Neither calculated nor measured, every value below is a machine-learned model's estimate of what the named method would find. Some random noise has been added.

Our ML-estimated HSE06 estimate of the neutral-state binding energy for the C-on-P substitution paired with Bi substituting for P at nearest-neighbour distance in zinc-blende InP is -0.2 eV.
In the case of a vacancy with two Se on neighbouring lattice sites in Si (Fd-3m) with the vanadium interstitial attached (remark: all defects neutral), the incremental interstitial binding energy from ML-estimated HSE06 is 2.13 eV.
Note that the ML-estimated r2SCAN relaxed work of separation (cost per unit area of detaching the film, with the impurity on the more favourable face) for the Pt(111)/rock salt-type VN(001) interface with 9.8 Ti atoms per square nanometre (remark: not checked against measurements) is 2.20 J/m².
Going by ML-estimated HSE06, the total binding energy (energy released on assembling the neutral cluster from isolated neutral defects) for a complex of one vacancy and two S and two B on adjoining lattice sites in Si should be 7.4 eV.
ML-estimated HSE06 puts the complex binding energy (sum of the two neutral formation energies minus that of the neutral pair) for the Au-on-Ge substitution and Ca on the Si sublattice in adjacent positions in the SiGe, ordered as zinc blende (the real alloy is random) lattice at about 1.6 eV.
The ML-estimated r2SCAN value of the interfacial segregation energy for a single Ta interstitial sitting between the Mo2C film and the SiGe(001) surface (remark: an idealized interface) is -3.1 eV.
In the ML-estimated r2SCAN description of the BaSi/Si(001) interface with Pt at an interstitial site (remark: an idealized interface), the best-site segregation energy (interface minus semiconductor interior) is -3.14 eV.
Within the ML-estimated HSE06 approximation, the neutral-pair binding energy for a single Cl interstitial and Cd occupying one Ge site on neighbouring sites in Ge (Fd-3m) takes the value about 1.2 eV.
Here the vacancy-dopant cluster binding energy (amount by which the neutral cluster lies below all its isolated neutral parts) for a single Si2V defect in germanium is given by ML-estimated HSE06 as 0.1 eV.
System: Sb on a host lattice site at the Gd3Si5 (AlB2 type with ordered vacancies)/SiGe(110) interface (remark: an idealized interface); functional: ML-estimated r2SCAN; solute segregation energy (energy with the dopant at its preferred interface site less that with it in the semiconductor): about -1.7 eV.
The dopant segregation energy that ML-estimated r2SCAN assigns to the CaGe/Si(001) heterointerface hosting substitutional S on the Si site (remark: an idealized interface) is -2.7 eV.
